SrBeC2O6 [R-3c]
functional: ML-DFT-r2SCAN
estimated band gap: 5.50 eV

PtCuAsIn [R3]
functional: ML-DFT-r2SCAN
estimated band gap: 0.00 eV

ZnMo3Si5 [I4mm]
functional: ML-DFT-r2SCAN
estimated band gap: 0.00 eV

RbH2PO3Se [Cm]
functional: ML-DFT-r2SCAN
estimated band gap: 4.40 eV